Surrogate-model predictions for known or invented materials:

ML-r²SCAN with HSE06's shift gives a-Te-As-Se (38 at.% As and 23 at.% Se, balance Te) (remark: a learned potential made the glass; this method failed a lab check) a predicted Tauc-plot optical bandgap of 0.9 eV.

ML-hybrid DFT (HSE06) predicts that amorphous Al-doped Ga$_{2}$O$_{3}$ (7 cation % Al) (remark: a learned potential made the glass) has a predicted electronic band gap taking tail states into account of 4.1 eV.

ML-r²SCAN with HSE06 band edges gives ZrW$_{2}$ on a 6H-SiC(000$\bar{1}$) substrate (remark: this method failed a lab check) an n-type SBH of 1.4 eV.

ML-DD-RSH-CAM with spin-orbit coupling gives CClF3 (P21/c) a predicted energy band gap of 11.1 eV.

an ML model of a dielectric-dependent hybrid+SOC predicts that Ba0.5Ca0.5SnO3/NaSbO3 on PbHfO3(001) (remark: this method failed a lab check) has a barrier height for holes going from Ba$_{0.5}$Ca$_{0.5}$SnO$_{3}$ to NaSbO$_{3}$ of -0.2 eV.

an ML model of the study of a defect (r²SCAN, against HSE06's band edges) predicts that interstitial Pt in Na2Be5O6 (P-4m2) (remark: further charges may be stable) has a defect formation energy (DFE) with E$_{F}$ at the center of the band gap, under defect-favoring growth conditions of 6.2 eV.

ML-DFT (r2SCAN) predicts that Sr3Hf3Zr10Si12Ge6 (F-43m) has a shear modulus of elasticity of 73 GPa.

ML-r²SCAN+U gives the Ca_Zn–Zn_Ca double antisite in orthorhombic CaZnO$_{3}$ (Pnma) (charge: 0) an energy cost of swapping two nearby atoms of 1.8 eV.

ML-r²SCAN+rVV10 predicts that the orthorhombic Li$_{2}$CdPdS$_{4}$(010) surface (Pmn2$_{1}$) has a VBM depth below vacuum of 5.8 eV.

ML-DFT (r2SCAN) gives the orthorhombic Sr$_{2}$Pb$_{3}$O$_{8}$(120) surface (Pbcm) a VBM depth below vacuum of 6.0 eV.

ML-DFT (r2SCAN) predicts that the monoclinic LiInGe$_{2}$O$_{6}$(110) surface (C2/c) has a VBM depth below vacuum of 7.7 eV.

ML-HSE06+SOC predicts that In0.1875Al0.0625Ga0.75As/In0.5Al0.5As0.4375P0.5625 on Zn0.375Cd0.625Se(001) (remark: this method failed a lab check) has a barrier height for holes going from In$_{0.1875}$Al$_{0.0625}$Ga$_{0.75}$As to In$_{0.5}$Al$_{0.5}$As$_{0.4375}$P$_{0.5625}$ of 0.5 eV.